Neural-network predictions for possibly hypothetical materials (not simulated directly):

[ML-r2SCAN with HSE06 band edges] orthorhombic SrCO3 (Pnma), Cl on the O site (remark: further charges may be stable): transition level above valence band (+1/0) = 3.43 eV
[ML-r2SCAN with HSE06 band edges] monoclinic Y2O2(O2) (C2/m), N on the O site (remark: further charges may be stable): transition level above valence band (+1/0) = 2.12 eV
[ML-r2SCAN with HSE06 band edges] cotunnite-type CaF2, Nd on the Ca site (remark: further charges may be stable; 4f levels left out): transition level above valence band (+1/0) = 8.55 eV
[ML-r2SCAN+rVV10 with HSE06 band edges] MgPSe2S (C2/m), Cl on Se's site (remark: further charges may be stable): transition level above valence band (+1/0) = 1.27 eV